## a-TeZrSiOx (Te:Zr:Si = 66:19:15)
ML-r2SCAN with HSE06's shift results
remark: a learned potential made the glass; this method failed a lab check
predicted optical gap E_opt from Tauc extrapolation: 3.75 eV

## amorphous yttrium silicon lanthanum oxynitride (Y0.56Si0.38La0.06O0.845N0.563)
ML-r2SCAN with HSE06's shift results
remark: a learned potential made the glass; this method failed a lab check
predicted optical gap E_opt from Tauc extrapolation: 4.03 eV

## a-Al0.47Si0.27Hf0.26Ox
ML-r2SCAN with HSE06's shift results
remark: a learned potential made the glass; this method failed a lab check
predicted optical gap E_opt from Tauc extrapolation: 6.03 eV

## a-Y0.5Hf0.26Zr0.24Ox
ML-r2SCAN with HSE06's shift results
remark: a learned potential made the glass; this method failed a lab check
predicted optical gap E_opt from Tauc extrapolation: 5.34 eV

## a-B0.72Al0.18Ta0.1Ox
ML-r2SCAN with HSE06's shift results
remark: a learned potential made the glass; this method failed a lab check
predicted optical gap E_opt from Tauc extrapolation: 5.59 eV

## amorphous hafnium zirconium oxynitride (Hf0.83Zr0.17O1.797N0.135)
ML-r2SCAN with HSE06's shift results
remark: a learned potential made the glass; this method failed a lab check
predicted optical gap E_opt from Tauc extrapolation: 4.40 eV

## amorphous germanium tantalum oxynitride (Ge0.63Ta0.37O1.483N0.468)
ML-r2SCAN with HSE06's shift results
remark: a learned potential made the glass; this method failed a lab check
predicted optical gap E_opt from Tauc extrapolation: 3.74 eV

## a-S0.52Se0.48
ML-r2SCAN with HSE06's shift results
remark: a learned potential made the glass; this method failed a lab check
predicted optical gap E_opt from Tauc extrapolation: 1.88 eV

## a-B0.66Sr0.34Ox
ML-r2SCAN with HSE06's shift results
remark: a learned potential made the glass; this method failed a lab check
predicted optical gap E_opt from Tauc extrapolation: 6.49 eV

## a-Ta0.8Sn0.14Se0.06
ML-r2SCAN with HSE06's shift results
remark: a learned potential made the glass; this method failed a lab check
predicted optical gap E_opt from Tauc extrapolation: 2.63 eV

## a-S0.41Sb0.32Ge0.18Si0.09
ML-r2SCAN with HSE06's shift results
remark: a learned potential made the glass; this method failed a lab check
predicted optical gap E_opt from Tauc extrapolation: 0.76 eV

## a-Ca0.37Al0.36Si0.19B0.08Ox
ML-r2SCAN with HSE06's shift results
remark: a learned potential made the glass; this method failed a lab check
predicted optical gap E_opt from Tauc extrapolation: 5.94 eV

## a-HfSiZrOx (Hf:Si:Zr = 74:20:6)
ML-r2SCAN with HSE06's shift results
remark: a learned potential made the glass; this method failed a lab check
predicted optical gap E_opt from Tauc extrapolation: 5.58 eV

## a-Ta0.67Mg0.27Ti0.06Ox
ML-r2SCAN with HSE06's shift results
remark: a learned potential made the glass; this method failed a lab check
predicted optical gap E_opt from Tauc extrapolation: 4.63 eV

## amorphous Sn50Se50
ML-r2SCAN with HSE06's shift results
remark: a learned potential made the glass; this method failed a lab check
predicted optical gap E_opt from Tauc extrapolation: 0.88 eV

## a-SnZrOx (Sn:Zr = 65:35)
ML-r2SCAN with HSE06's shift results
remark: a learned potential made the glass; this method failed a lab check
predicted optical gap E_opt from Tauc extrapolation: 3.34 eV

## amorphous hafnium lanthanum phosphorus oxynitride (Hf0.67La0.23P0.1O0.446N0.993)
ML-r2SCAN with HSE06's shift results
remark: a learned potential made the glass; this method failed a lab check
predicted optical gap E_opt from Tauc extrapolation: 3.02 eV

## a-Ta0.53Te0.19Hf0.14W0.14Ox
ML-r2SCAN with HSE06's shift results
remark: a learned potential made the glass; this method failed a lab check
predicted optical gap E_opt from Tauc extrapolation: 4.17 eV

## amorphous As72W21Si7 oxide
ML-r2SCAN with HSE06's shift results
remark: a learned potential made the glass; this method failed a lab check
predicted optical gap E_opt from Tauc extrapolation: 4.11 eV

## a-Al0.61Ti0.29W0.1Ox
ML-r2SCAN with HSE06's shift results
remark: a learned potential made the glass; this method failed a lab check
predicted optical gap E_opt from Tauc extrapolation: 4.19 eV

## amorphous Ge17Sb13Mg70
ML-r2SCAN with HSE06's shift results
remark: a learned potential made the glass; this method failed a lab check
predicted optical gap E_opt from Tauc extrapolation: 1.69 eV

## amorphous silicon boron oxynitride (Si0.79B0.21O1.474N0.281)
ML-r2SCAN with HSE06's shift results
remark: a learned potential made the glass; this method failed a lab check
predicted optical gap E_opt from Tauc extrapolation: 6.00 eV

## a-Zr0.35Ga0.35Zn0.3Ox
ML-r2SCAN with HSE06's shift results
remark: a learned potential made the glass; this method failed a lab check
predicted optical gap E_opt from Tauc extrapolation: 4.38 eV

## amorphous Si42As29Te29
ML-r2SCAN with HSE06's shift results
remark: a learned potential made the glass; this method failed a lab check
predicted optical gap E_opt from Tauc extrapolation: 1.05 eV

## amorphous Al53Si38B9 oxynitride with 24% N
ML-r2SCAN with HSE06's shift results
remark: a learned potential made the glass; this method failed a lab check
predicted optical gap E_opt from Tauc extrapolation: 5.49 eV

## amorphous lanthanum hafnium aluminum silicon oxynitride (La0.54Hf0.26Al0.14Si0.06O0.745N0.61)
ML-r2SCAN with HSE06's shift results
remark: a learned potential made the glass; this method failed a lab check
predicted optical gap E_opt from Tauc extrapolation: 3.30 eV

## amorphous magnesium yttrium aluminum oxynitride (Mg0.54Y0.29Al0.17O0.492N0.492)
ML-r2SCAN with HSE06's shift results
remark: a learned potential made the glass; this method failed a lab check
predicted optical gap E_opt from Tauc extrapolation: 3.14 eV

## amorphous Hf47Zr20Y18Si15 oxynitride with 64% N
ML-r2SCAN with HSE06's shift results
remark: a learned potential made the glass; this method failed a lab check
predicted optical gap E_opt from Tauc extrapolation: 3.13 eV

## a-S0.52As0.21Se0.14Si0.13
ML-r2SCAN with HSE06's shift results
remark: a learned potential made the glass; this method failed a lab check
predicted optical gap E_opt from Tauc extrapolation: 2.20 eV

## a-Ta0.83Ti0.17Ox
ML-r2SCAN with HSE06's shift results
remark: a learned potential made the glass; this method failed a lab check
predicted optical gap E_opt from Tauc extrapolation: 4.46 eV

## amorphous Cr82W18 oxynitride with 21% N
ML-r2SCAN with HSE06's shift results
remark: a learned potential made the glass; this method failed a lab check
predicted optical gap E_opt from Tauc extrapolation: 3.47 eV

## amorphous silicon zirconium oxynitride (Si0.53Zr0.47O0.918N0.721)
ML-r2SCAN with HSE06's shift results
remark: a learned potential made the glass; this method failed a lab check
predicted optical gap E_opt from Tauc extrapolation: 3.64 eV